Rough figures, taken from calculations and perturbed at random

approximate HSE06 predicts that a nearest-neighbor pair of substitutional Zr on the Hf sublattice and Y at a Hf site in monoclinic HfO2 (P21/c) has a binding energy in the neutral charge state of -0.27 eV.